# Surrogate-model predictions for real and hypothetical materials (not first-principles results)

crystal, theory, remark, static dielectric constant
IGO glass (Ga:In = 53:47), ML-r²SCAN, a learned potential made the glass, 13.8